Estimates from a network trained on simulations for known or invented materials (not calculations):

Cd3 P2 S2 Si1 (P-4m2), missing Si atom by ML-r2SCAN with HSE06 band edges (remark: further charges may be stable) → trap level Et − Ev (-1/0) 1.7 eV
Be1 Cu6 S6 Si2 Sn1 Te4 (Pmn21), missing Te atom by ML-DD-RSH-CAM (remark: further charges may be stable) → trap level Et − Ev (-1/0) 1.1 eV
indium phosphide (P63mc), C replacing P by ML-r2SCAN+rVV10 with HSE06 band edges (remark: further charges may be stable) → trap level Et − Ev (-1/0) 0.0 eV
antifluorite beryllium carbide, C interstitial by ML-r2SCAN with HSE06 band edges (remark: further charges may be stable) → trap level Et − Ev (-1/0) 1.5 eV